Estimated by a model fitted to DFT

Within ML-HSE06, a Be_Zr-Sb_Hf pair in ordered Hf0.5Zr0.5O2 (No. 7) (an ordered alloy) is found to have a pair binding energy for n-type limit, EF = Ec (energy cost of separating the pair) of 0.18 eV.
Within ML-predicted HSE06, a Mn_i-Ni_i pair in diamond cubic silicon (No. 227) (remark: shallow levels aren't counted) is found to have a (0/+1) thermodynamic transition level above the valence band edge of 0.94 eV.
Within surrogate HSE06, an As_O-Nb_Hf pair in monoclinic hafnium oxide is found to have a pair binding energy for As_O^{+5} + Nb_Hf^{+1} ⇌ (As_O–Nb_Hf)^{+6} (energy cost of separating the pair) of -0.79 eV.
Diffusion of interstitial copper in SiC (silicon carbide) (No. 186) (4H, charge state +2) was studied in ML-r²SCAN, where its migration barrier equals 1.73 eV.
Within surrogate HSE06, an Ag_Mo-O_i pair in molybdenite (molybdenum disulfide) (No. 194) (remark: shallow levels aren't counted) is found to have a (-1/0) thermodynamic transition level above the valence band edge of 0.38 eV.
A Mn_Ga-W_Ga pair in beta-gallium oxide (No. 12) was studied in estimated HSE06 (remark: shallow levels aren't counted), where its (0/+1) thermodynamic transition level above the valence band edge equals 2.75 eV.
A Sr_Zr-Mn_i pair in m-zirconia was studied in ML-predicted HSE06 (remark: shallow levels aren't counted), where its (-1/0) thermodynamic transition level above the valence band edge equals 3.16 eV.
Within ML-predicted HSE06, C on N's site next to interstitial Cr in h-BN (P63/mmc) (remark: shallow levels aren't counted) is found to have a (-1/0) thermodynamic transition level above the valence band edge of 5.31 eV.
Ta on Sc's site next to interstitial H in cubic Sc2O3 (Ia-3) was studied in ML-predicted HSE06, where its pair binding energy for neutral pair from neutral constituents (energy cost of separating the pair) equals 3.31 eV.
Te on O's site next to interstitial Si in alpha-quartz SiO2 (P3221) was studied in surrogate HSE06 (remark: shallow levels aren't counted), where its (+1/+2) thermodynamic transition level above the valence band edge equals 3.91 eV.
Within ML-estimated HSE06, a Mn_La-S_O pair in hexagonal lanthanum oxide (No. 164) is found to have a pair binding energy for Mn_La^{-1} + S_O^{0} ⇌ (Mn_La–S_O)^{-1} (energy cost of separating the pair) of 1.06 eV.
Within estimated HSE06, a Re_Ga-W_Ga pair in wurtzite gallium nitride is found to have a pair binding energy for Re_Ga^{+2} + W_Ga^{+3} ⇌ (Re_Ga–W_Ga)^{+5} (energy cost of separating the pair) of -2.45 eV.
Within ML-predicted HSE06, interstitial H next to interstitial Ni in Si2N2O (Cmc21) is found to have a pair binding energy for H_i^{-1} + Ni_i^{0} ⇌ (H_i–Ni_i)^{-1} (energy cost of separating the pair) of 0.67 eV.
Within ML-predicted r²SCAN, oxygen-vacancy-assisted migration of oxygen-site silicon in Al2O3 (alumina) (No. 167) (corundum, charge state +2) is found to have a migration barrier of 2.7 eV.
A S_O-S_O pair in B1 magnesium oxide was studied in ML-predicted HSE06 (remark: shallow levels aren't counted), where its (+2/+3) thermodynamic transition level above the valence band edge equals 0.39 eV.
Within ML-estimated HSE06, diffusion of interstitial iron in HfSiO4 (hafnium silicate) (No. 141) (zircon-type, charge state +1) is found to have a migration barrier of 0.5 eV.
Within ML-estimated HSE06, a Ge_Al-Li_i pair in wurtzite aluminum nitride (No. 186) is found to have a pair binding energy for neutral pair from neutral constituents (energy cost of separating the pair) of 2.49 eV.
Zinc-vacancy-assisted migration of zinc-site iron in ZnO (zinc oxide) (No. 186) (wurtzite, charge state -1) was studied in ML-HSE06, where its migration barrier equals 1.39 eV.
A S_O-Co_i pair in cubic yttrium oxide (No. 206) was studied in surrogate HSE06 (remark: shallow levels aren't counted), where its (0/+1) thermodynamic transition level above the valence band edge equals 4.24 eV.
Calcium-vacancy-assisted migration of calcium-site niobium in CaF2 (calcium fluoride) (No. 225) (fluorite-type, charge state +1) was studied in ML-estimated r²SCAN, where its migration barrier equals 3.02 eV.
Within ML-HSE06, a C_P-Zr_Ga pair in zinc blende gallium phosphide (remark: shallow levels aren't counted) is found to have a (-1/0) thermodynamic transition level above the valence band edge of 2.22 eV.
Ga on Zn's site next to P on O's site in InGaZnO4 (P2/m) (an ordered alloy) was studied in surrogate HSE06 (remark: shallow levels aren't counted), where its (+1/+2) thermodynamic transition level above the valence band edge equals 1.45 eV.
Within ML-predicted r²SCAN, diffusion of interstitial iron in WSe2 (tungsten diselenide) (No. 194) (bulk 2H, charge state +3) is found to have a migration barrier of 1.1 eV.
Ta on Si's site next to Ti on Si's site in β-Si3N4 (P63/m) was studied in ML-estimated HSE06 (remark: shallow levels aren't counted), where its (0/+1) thermodynamic transition level below the conduction band edge equals 3.07 eV.